Machine-learning estimates, not calculations

ferroelectric orthorhombic HfO2, P at a Hf site paired with a vacancy on the O site by ML-HSE06 (remark: shallow levels aren't counted) -> transition level above valence band (-3/-5) 5.38 eV
alpha-Al2O3 (R-3c), substitutional I on the O site immediately neighbouring Be on the Al sublattice by ML-predicted HSE06 (remark: shallow levels aren't counted) -> location of ε(0/-2) above the valence band edge 7.77 eV
3C-SiC, substitutional Cl on the Si site paired with a single Zn atom replacing C at nearest-neighbour distance by estimated HSE06 (remark: shallow levels aren't counted) -> thermodynamic charge transition level (+1/0) from the valence band 1.54 eV